SiO2/HfO2 (amorphous, dipole layer: Mo oxide) was studied in ML-r2SCAN (remark: a learned potential made the glass; this method failed a lab check; the HfO2 is largely crystalline), where its threshold voltage shift equals -0.245 V. amorphous SiO2/HfO2 with an oxide layer of 50% Po and 50% Zr was studied in ML-r2SCAN (remark: a learned potential made the glass; this method failed a lab check; the HfO2 is largely crystalline), where its threshold voltage shift equals -0.679 V. Within ML-r2SCAN, amorphous SiO2/HfO2 with an oxide layer of 50% Tb and 50% Tm (remark: a learned potential made the glass; this method failed a lab check; the HfO2 is largely crystalline) is found to have a threshold voltage shift of -0.329 V. Within ML-r2SCAN, SiO2/HfO2 (amorphous, dipole layer: Ra oxide) (remark: a learned potential made the glass; this method failed a lab check; the HfO2 is largely crystalline) is found to have a threshold voltage shift of -1.120 V. Within ML-r2SCAN, an amorphous SiO2/HfO2 stack with an oxide layer whose cations are 50% cerium and 50% germanium (remark: a learned potential made the glass; this method failed a lab check; the HfO2 is largely crystalline) is found to have a threshold voltage shift of -0.401 V. Within ML-r2SCAN, an amorphous SiO2/HfO2 stack with an oxide layer whose cations are 75% barium and 25% tellurium (remark: a learned potential made the glass; this method failed a lab check; the HfO2 is largely crystalline) is found to have a threshold voltage shift of -1.191 V. Within ML-r2SCAN, an amorphous SiO2/HfO2 stack with an oxide layer whose cations are 75% protactinium and 25% barium (remark: a learned potential made the glass; this method failed a lab check; the HfO2 is largely crystalline) is found to have a threshold voltage shift of -0.457 V. an amorphous SiO2/HfO2 stack with an oxide layer whose cations are 75% aluminum and 25% praseodymium was studied in ML-r2SCAN (remark: a learned potential made the glass; this method failed a lab check; the HfO2 is largely crystalline), where its threshold voltage shift equals -0.139 V. an amorphous SiO2/HfO2 stack with an oxide layer whose cations are 75% ytterbium and 25% molybdenum was studied in ML-r2SCAN (remark: a learned potential made the glass; this method failed a lab check; the HfO2 is largely crystalline), where its threshold voltage shift equals -0.145 V. Within ML-r2SCAN, an amorphous SiO2/HfO2 stack with an oxide layer whose cations are 75% terbium and 25% titanium (remark: a learned potential made the glass; this method failed a lab check; the HfO2 is largely crystalline) is found to have a threshold voltage shift of -0.299 V. amorphous SiO2/HfO2 with an oxide layer of 75% Sn and 25% Ho was studied in ML-r2SCAN (remark: a learned potential made the glass; this method failed a lab check; the HfO2 is largely crystalline), where its threshold voltage shift equals -0.090 V. Within ML-r2SCAN, amorphous SiO2/HfO2 with an oxide layer of 75% Nd and 25% Sm (remark: a learned potential made the glass; this method failed a lab check; the HfO2 is largely crystalline) is found to have a threshold voltage shift of -0.562 V. an amorphous SiO2/HfO2 stack with an oxide layer whose cations are 75% yttrium and 25% dysprosium was studied in ML-r2SCAN (remark: a learned potential made the glass; this method failed a lab check; the HfO2 is largely crystalline), where its threshold voltage shift equals -0.390 V. the amorphous SiO2/HfO2 interface with 3.6×10¹⁴ radium atoms per cm² added as an oxide layer was studied in ML-r2SCAN (remark: a learned potential made the glass; this method failed a lab check; the HfO2 is largely crystalline), where its threshold voltage shift equals -1.120 V. an amorphous SiO2/HfO2 stack with an oxide layer whose cations are 50% vanadium and 50% tungsten was studied in ML-r2SCAN (remark: a learned potential made the glass; this method failed a lab check; the HfO2 is largely crystalline), where its threshold voltage shift equals -0.216 V. Within ML-r2SCAN, amorphous SiO2/HfO2 with an oxide layer of 75% Ti and 25% Ho (remark: a learned potential made the glass; this method failed a lab check; the HfO2 is largely crystalline) is found to have a threshold voltage shift of -0.111 V. Within ML-r2SCAN, an amorphous SiO2/HfO2 stack with an oxide layer whose cations are 75% hafnium and 25% lutetium (remark: a learned potential made the glass; this method failed a lab check; the HfO2 is largely crystalline) is found to have a threshold voltage shift of -0.155 V. amorphous SiO2/HfO2 with an oxide layer of 75% Nb and 25% W was studied in ML-r2SCAN (remark: a learned potential made the glass; this method failed a lab check; the HfO2 is largely crystalline), where its threshold voltage shift equals -0.226 V. an amorphous SiO2/HfO2 stack with an oxide layer whose cations are 50% boron and 50% holmium was studied in ML-r2SCAN (remark: a learned potential made the glass; this method failed a lab check; the HfO2 is largely crystalline), where its threshold voltage shift equals -0.237 V. amorphous SiO2/HfO2 with an oxide layer of 50% Mg and 50% Te was studied in ML-r2SCAN (remark: a learned potential made the glass; this method failed a lab check; the HfO2 is largely crystalline), where its threshold voltage shift equals -0.524 V. Within ML-r2SCAN, an amorphous SiO2/HfO2 stack with an oxide layer whose cations are 50% cerium and 50% uranium (remark: a learned potential made the glass; this method failed a lab check; the HfO2 is largely crystalline) is found to have a threshold voltage shift of -0.389 V. Within ML-r2SCAN, an amorphous SiO2/HfO2 stack with an oxide layer whose cations are 50% gallium and 50% technetium (remark: a learned potential made the glass; this method failed a lab check; the HfO2 is largely crystalline) is found to have a threshold voltage shift of -0.064 V. Within ML-r2SCAN, an amorphous SiO2/HfO2 stack with an oxide layer whose cations are 75% radium and 25% tellurium (remark: a learned potential made the glass; this method failed a lab check; the HfO2 is largely crystalline) is found to have a threshold voltage shift of -1.173 V. an amorphous SiO2/HfO2 stack with an oxide layer whose cations are 50% gadolinium and 50% uranium was studied in ML-r2SCAN (remark: a learned potential made the glass; this method failed a lab check; the HfO2 is largely crystalline), where its threshold voltage shift equals -0.226 V.